Cu alloyed with Mg (T = 650 K) by ML-r2SCAN → free energy of grain boundary segregation -0.46 eV